Approximate values from a learned model for real and hypothetical materials:

[ML-hybrid DFT (HSE06)] EuKRb2F6 [#14]: electronic permittivity = 1.92